Values estimated by a neural network for possibly hypothetical materials.

With ML-r2SCAN with hybrid band edges, we obtain for amorphous Zr2P2O7 on monolayer WSe2 (remark: a learned potential made the glass; this method failed a lab check) an electron barrier of 1.37 eV.
Calculations on a-Sn0.8B0.2O1.38N0.35 in contact with SiGe3 with ML-r2SCAN with hybrid band edges (remark: a learned potential made the glass; this method failed a lab check) yield an electron barrier of 0.07 eV.
With ML-r2SCAN with hybrid band edges, we obtain for amorphous Si0.7Ta0.3O1.31N0.56 on GaN (remark: a learned potential made the glass; this method failed a lab check) an electron barrier of 1.89 eV.
Calculations on a-La2Zr2O7 in contact with silicon with ML-r2SCAN with hybrid band edges (remark: a learned potential made the glass; this method failed a lab check) yield an electron barrier of 1.68 eV.
Calculations on a-Zr0.8Si0.2O2 in contact with indium phosphide with ML-r2SCAN with hybrid band edges (remark: a learned potential made the glass; this method failed a lab check) yield an electron barrier of 2.43 eV.
Calculations on a-Sn2Sc2O5 in contact with silicon with ML-r2SCAN with hybrid band edges (remark: a learned potential made the glass; this method failed a lab check) yield an electron barrier of 0.17 eV.
Calculations on a-Ba0.8Mg0.2O in contact with 4H-SiC with ML-r2SCAN with hybrid band edges (remark: a learned potential made the glass; this method failed a lab check) yield an electron barrier of -0.24 eV.
With ML-r2SCAN with hybrid band edges, we obtain for a-HfO2 in contact with In2AsP (remark: a learned potential made the glass; this method failed a lab check) an electron barrier of 3.02 eV.
Calculations on a-Al0.5Ba0.5O0.76N0.33 in contact with gallium arsenide with ML-r2SCAN with hybrid band edges (remark: a learned potential made the glass; this method failed a lab check) yield an electron barrier of 1.17 eV.
With ML-r2SCAN with hybrid band edges, we obtain for a-Ti0.8Ge0.2O2 in contact with gallium nitride (remark: a learned potential made the glass; this method failed a lab check) an electron barrier of 0.91 eV.
Calculations on a-Si0.6Sm0.4O1.8 in contact with gallium nitride with ML-r2SCAN with hybrid band edges (remark: a learned potential made the glass; this method failed a lab check; 4f levels left out) yield an electron barrier of 2.98 eV.
Calculations on a-Ga0.7Al0.3O1.09N0.27 in contact with ML tungsten diselenide with ML-r2SCAN with hybrid band edges (remark: a learned potential made the glass; this method failed a lab check) yield an electron barrier of -0.17 eV.
With ML-r2SCAN with hybrid band edges, we obtain for a-Be0.5Hf0.5O0.91N0.39 in contact with ML molybdenum ditelluride (remark: a learned potential made the glass; this method failed a lab check) an electron barrier of 1.93 eV.
With ML-r2SCAN with hybrid band edges, we obtain for a-Ba2Y2O5 in contact with SiGe3 (remark: a learned potential made the glass; this method failed a lab check) an electron barrier of 1.81 eV.
Calculations on amorphous Ta0.9Y0.1O2.4 on 4H-SiC with ML-r2SCAN with hybrid band edges (remark: a learned potential made the glass; this method failed a lab check) yield an electron barrier of 0.34 eV.
Calculations on a-ScO0.91N0.39 in contact with silicon with ML-r2SCAN with hybrid band edges (remark: a learned potential made the glass; this method failed a lab check) yield an electron barrier of 1.10 eV.